Estimates, from a fitted model

# ML-estimated linear thermal expansion coefficient [10⁻⁶/K]
Ti₆AlSi₀.₉₇Ge₀.₀₃C₄ [P6₃/mmc], 9
ErCd₄B₃O₁₀, 7.7
Mg₂SeBr₄Cl₄, 29
FeCaSbO₅, 9
GaAlLa₂N₄, 9
NiSr₂N₂, 17
ZrSrS₂O₅, 12
C₆S₅Br₂N₁.₉₈K₀.₀₂, 27
Sn₃FeGe₂, 17
LaO7P2Tl, 13
Y₂YbLaTe₃S₃, 12
CaNa₂, 48
Co₂CS, 11
Cu₁₀Ta₂Sm, 13
Al2Cu2Ge3, 13
Pb₀.₈₆Cd₀.₁₄Te, 21